Predictions of a model fitted to DFT for materials that may not exist (not simulated directly).

CaCu2S2 (P-3m1), Tb substituting for Ca / ML-HSE06 (remark: further charges may be stable; 4f levels left out) / (1+/0) level relative to the valence band maximum: 2.37 eV
NbO(AsO4) (P4/n), W on Nb's site / ML-HSE06 (remark: further charges may be stable) / (1+/0) level relative to the valence band maximum: 3.55 eV
KTlMgSnO4 (R3c), Co substituting for Mg / ML-HSE06 (remark: further charges may be stable) / (1+/0) level relative to the valence band maximum: 1.30 eV
Rb2Se2 (P-62m), N substituting for Se / ML-HSE06 (remark: further charges may be stable) / (1+/0) level relative to the valence band maximum: 1.02 eV
LaCuOS (P4/nmm), Cl on O's site / ML-r2SCAN with HSE06 band edges (remark: further charges may be stable) / (1+/0) level relative to the valence band maximum: 2.69 eV
Zn2LuO2N (Cmc21), Mg on Lu's site / ML-HSE06 (remark: further charges may be stable) / (1+/0) level relative to the valence band maximum: 0.27 eV
Nb2O5 (Pnma), Cr on Nb's site / ML-HSE06 (remark: further charges may be stable) / (1+/0) level relative to the valence band maximum: 1.22 eV
Ga2SiS (I-42d), As substituting for Ga / ML-DD-RSH-CAM (remark: further charges may be stable) / (1+/0) level relative to the valence band maximum: 0.95 eV
calcium molybdenum oxide (I41/a), Ga substituting for O / ML-HSE06 (remark: further charges may be stable) / (1+/0) level relative to the valence band maximum: 3.59 eV
InGa7N8 (Cm), Sn substituting for In / ML-r2SCAN with HSE06 band edges (remark: further charges may be stable) / (1+/0) level relative to the valence band maximum: 2.71 eV
Zn4TeO3 (R3m), Te antisite on the Zn site / ML-HSE06 (remark: further charges may be stable) / (1+/0) level relative to the valence band maximum: 0.24 eV
LiAl2F7 (P-3), F interstitial / ML-r2SCAN with HSE06 band edges (remark: further charges may be stable) / (1+/0) level relative to the valence band maximum: 1.37 eV
silver tetrathiotungstate (I-42m), F substituting for S / ML-r2SCAN+rVV10 with HSE06 band edges (remark: further charges may be stable) / (1+/0) level relative to the valence band maximum: 1.10 eV
Ba2ThO4 (Pbam), Th vacancy defect / ML-r2SCAN with HSE06 band edges (remark: further charges may be stable) / (1+/0) level relative to the valence band maximum: 1.08 eV
iron trigallide (P42/mnm), Ge substituting for Ga / ML-r2SCAN with HSE06 band edges (remark: further charges may be stable) / (1+/0) level relative to the valence band maximum: 0.83 eV
BaRaNiN2 (Pnn2), Ra antisite on the N site / ML-HSE06 (remark: further charges may be stable) / (1+/0) level relative to the valence band maximum: 1.09 eV
K3NaMg2Si2O8 (Pc), Na antisite on the Si site / ML-HSE06 (remark: further charges may be stable) / (1+/0) level relative to the valence band maximum: 1.28 eV
beryllium diphosphide (C2/c), S substituting for P / ML-r2SCAN with HSE06 band edges (remark: further charges may be stable) / (1+/0) level relative to the valence band maximum: 0.90 eV
C4H8AgFN8 (P1), F vacancy / ML-DD-RSH-CAM (remark: further charges may be stable) / (1+/0) level relative to the valence band maximum: 3.25 eV
RbAg3S2 (C2/m), Fe substituting for Ag / ML-HSE06 (remark: further charges may be stable) / (1+/0) level relative to the valence band maximum: 1.00 eV
potassium pentazolate (Cmcm), Pd substituting for K / ML-DD-RSH-CAM (remark: further charges may be stable) / (1+/0) level relative to the valence band maximum: 3.15 eV
Be2Ge2AgP3 (C2), P vacancy defect / ML-HSE06 (remark: further charges may be stable) / (1+/0) level relative to the valence band maximum: 0.26 eV
ZnMoO3F2 (Cmcm), Mo antisite on the Zn site / ML-DD-RSH-CAM (remark: further charges may be stable) / (1+/0) level relative to the valence band maximum: 5.44 eV
LiHfON (I41md), interstitial H atom / ML-DD-RSH-CAM (remark: further charges may be stable) / (1+/0) level relative to the valence band maximum: 3.56 eV